Learned estimates of DFT results for possibly hypothetical materials.

cubic BiP (bismuth phosphide) [F-43m], (111)-oriented surface by ML-r²SCAN+rVV10 → ionization potential 4.34 eV
tetragonal AgZn2InS4 (102) [I-42m] by ML-r²SCAN → ionization potential 6.03 eV
VO2I [P212121], (010) surface by ML-r²SCAN+rVV10 → ionization potential 6.35 eV
monoclinic Pb4Ce2SnTe9 (001) [C2/m] by ML-r²SCAN+rVV10 → ionization potential 4.96 eV
BaCO3 [Pmmn], (100) surface by ML-r²SCAN+rVV10 → ionization potential 5.30 eV
rhombohedral PbHg2O2 (0001) [R-3m] by ML-r²SCAN → ionization potential 5.24 eV
monoclinic Nd2MgZrO6 (111) [P21/c] by ML-r²SCAN+rVV10 (remark: 4f levels left out) → ionization potential 6.24 eV
α-lanthanum sulfide (100) by ML-r²SCAN+rVV10 → ionization potential 6.19 eV
Cs2RbFeF6 [Fm-3m], (111) surface by ML-r²SCAN → ionization potential 4.58 eV
tetragonal BaSiAs2 (211) [I-42d] by ML-r²SCAN → ionization potential 3.99 eV
Sc2Si4O11 [P-1], (10-1) surface by ML-r²SCAN → ionization potential 7.52 eV
monoclinic NaSeGa2Te3 (10-1) [C2/m] by ML-r²SCAN+rVV10 → ionization potential 5.23 eV